Estimated by a model fitted to DFT

compound, functional, remark, work of separation [J/m²]
Cu3Au(111) on Sr-ended SrHfO3(010) (orthorhombic perovskite structure), estimated r²SCAN+rVV10, this method failed a lab check: a work of adhesion's change between two substrates, 0.99